Estimated by a model fitted to DFT

cubic ScPd$_{3}$(110) with a hexagonal NbN(10-11) overlayer
functional: ML-r2SCAN+rVV10
work of separation: 3.8 J/m²